Machine-learning estimates, not calculations

Crystal & Functional & Remark & Result \\
\hline
Pnma NaMgF3(101) on P-43m Cu3NbS4(100) & surrogate r²SCAN+rVV10 & - & separation work 0.7 J/m^2 \\
SrNbO$_{3}$(101) on top of triclinic HZO(001) [baddeleyite (001)] & surrogate r²SCAN+rVV10 & this method failed a lab check: work of separation & separation work 1.6 J/m^2 \\
osmium(0001) coating on Li-terminated γ-LiAlO2-type lithium aluminate (101) & surrogate r²SCAN+rVV10 & this method failed a lab check: a work of adhesion's change between two substrates & ideal work of separation (W$_{sep}$) 0.9 J/m^2 \\
LiTl(110) on top of calcium telluride (100) & surrogate r²SCAN+rVV10 & this method failed a lab check: work of separation & separation work 0.5 J/m^2 \\
tantalum pentoxide (100) on top of bismuth oxide (010) & surrogate r²SCAN+rVV10 & - & separation work 0.6 J/m^2 \\
Ti$_{3}$AlN(100) on top of titanium carbide (100) & surrogate r²SCAN+rVV10 & - & separation work 2.8 J/m^2 \\
tin(100) coating on Al-terminated aluminium diboride-type aluminum diboride (0001) & surrogate r²SCAN+rVV10 & this method has passed no lab check, and failed one on pairs that react & ideal work of separation (W$_{sep}$) 1.2 J/m^2 \\
PrMg$_{2}$(110) on top of actinium dihydride (110) & surrogate r²SCAN+rVV10 & - & separation work 1.5 J/m^2 \\
cesium peroxide (010) on top of calcium iodide (0001) & surrogate r²SCAN+rVV10 & - & separation work 0.3 J/m^2 \\
Zr$_{3}$Al$_{3}$C$_{5}$(0001) on top of silicon diselenide (100) & surrogate r²SCAN+rVV10 & this method failed a lab check: work of separation & separation work 0.7 J/m^2 \\
Sr(001) on TiSi-ended Ti5Si3(0001) (Mn5Si3 structure) & surrogate r²SCAN+rVV10 & this method has passed no lab check, and failed one on pairs that react & ideal work of separation (W$_{sep}$) 1.7 J/m^2 \\
MgAu(110) on top of Ca$_{3}$SiO(100) & surrogate r²SCAN+rVV10 & this method failed a lab check: work of separation & separation work 1.1 J/m^2 \\
Cu$_{3}$Al(100) on top of Ca$_{4}$As$_{2}$O(103) & surrogate r²SCAN+rVV10 & this method failed a lab check: work of separation & separation work 1.8 J/m^2 \\
TiGa$_{3}$(001) on top of holmium monotelluride (100) & surrogate r²SCAN+rVV10 & - & separation work 1.6 J/m^2 \\
Pt$_{3}$Sn(111) coating on Si-terminated caesium chloride-type ruthenium monosilicide (111) & surrogate r²SCAN+rVV10 & this method has passed no lab check, and failed one on pairs that react & ideal work of separation (W$_{sep}$) 3.3 J/m^2 \\
palladium(110) on top of indium phosphate (001) & surrogate r²SCAN+rVV10 & this method failed a lab check: work of separation & separation work 1.8 J/m^2 \\
nickel monoaluminide (110) on top of RbTbS$_{2}$(10$\bar{1}$4) & surrogate r²SCAN+rVV10 & this method failed a lab check: work of separation & separation work 0.9 J/m^2 \\
P6/mmm YCo5(0001) on R-3m Ba3V2O8(0001) & surrogate r²SCAN+rVV10 & this method failed a lab check: work of separation & separation work 0.7 J/m^2 \\
Pm(0001) on top of lithium iodide (111) & surrogate r²SCAN+rVV10 & this method failed a lab check: work of separation & separation work 0.8 J/m^2 \\
tungsten(110) coating on aluminium diboride-type magnesium diboride (10$\bar{1}$1) & surrogate r²SCAN+rVV10 & this method has passed no lab check, and failed one on pairs that react & ideal work of separation (W$_{sep}$) 4.3 J/m^2 \\
tin(100) coating on ζ-Fe2N-type ditungsten carbide (101) & surrogate r²SCAN+rVV10 & this method has passed no lab check, and failed one on pairs that react & ideal work of separation (W$_{sep}$) 2.5 J/m^2 \\
TaRu(101) on top of calcium chloride (100) & surrogate r²SCAN+rVV10 & this method failed a lab check: work of separation & separation work 0.8 J/m^2 \\
trichromium silicide (100) on top of SrAgP(10$\bar{1}$4) & surrogate r²SCAN+rVV10 & this method failed a lab check: work of separation & separation work 1.9 J/m^2 \\
PtCoO$_{2}$(0001) on top of rubidium sulfide (111) & surrogate r²SCAN+rVV10 & this method failed a lab check: work of separation & separation work 1.2 J/m^2 \\
Pm-3m MgPd(100) on Pm-3m TmMg(110) & surrogate r²SCAN+rVV10 & - & separation work 3.4 J/m^2 \\
AgLaOS(001) on top of ScPtSb(100) & surrogate r²SCAN+rVV10 & - & separation work 1.5 J/m^2 \\
Cu$_{3}$Al(001) on top of iron(100) & surrogate r²SCAN+rVV10 & - & separation work 3.1 J/m^2 \\
Pm(0001) on top of KPrS$_{2}$(10$\bar{1}$4) & surrogate r²SCAN+rVV10 & this method failed a lab check: work of separation & separation work 1.2 J/m^2 \\
calcium(001) coating on silicon nitride (10$\bar{1}$0) (α-silicon nitride type) & surrogate r²SCAN+rVV10 & this method failed its lab check & ideal work of separation (W$_{sep}$) 2.8 J/m^2 \\
tetragonal barium titanate (100) on top of CaGeN$_{2}$(001) & surrogate r²SCAN+rVV10 & - & separation work 2.2 J/m^2 \\
chromium dioxide (101) on top of BaPdS$_{2}$(110) & surrogate r²SCAN+rVV10 & this method failed a lab check: work of separation & separation work 0.9 J/m^2 \\
zinc tin phosphide (100) on top of potassium nickel trifluoride (100) & surrogate r²SCAN+rVV10 & - & separation work 0.6 J/m^2 \\